Machine-learning estimates, not calculations

Li(110) grown on LiOH(001) by surrogate r²SCAN+rVV10 (remark: this method failed a lab check: work of separation) => work of separation W_sep 0.39 J m⁻²
P63/mmc Ti2AlC(0001) on Fm-3m GeTe(100) by surrogate r²SCAN+rVV10 (remark: this method failed a lab check: work of separation) => work of separation W_sep 3.31 J m⁻²
P21/m Bi2In4S9(100) on P-4m2 AlGaAs2(001) [zincblende (100)] by surrogate r²SCAN+rVV10 => work of separation W_sep 0.49 J m⁻²
Pm-3m SrTl(110) on Pm-3m BaZrO3(110) by surrogate r²SCAN+rVV10 (remark: this method failed a lab check: work of separation) => work of separation W_sep 1.43 J m⁻²
Pd5B2(100) grown on Ti(10-10) by surrogate r²SCAN+rVV10 => work of separation W_sep 4.45 J m⁻²
Ta2Te3(20-1) grown on SrCu2O2(100) by surrogate r²SCAN+rVV10 (remark: this method failed a lab check: work of separation) => work of separation W_sep 0.75 J m⁻²
HfN(100) grown on TiSi(210) by surrogate r²SCAN+rVV10 => work of separation W_sep 2.13 J m⁻²
Sn(100)/SrMoO3(110) stack by surrogate r²SCAN+rVV10 (remark: this method has passed no lab check, and failed one on pairs that react) => work of separation W_sep 1.04 J m⁻²